# Predictions of a model fitted to DFT for materials that may not exist (not calculations)

ML-r2SCAN predicts that Sr2(BrO3)(OH)3 in P-62m has a vibrational free energy F_vib at T = 600 K of -1 meV per atom.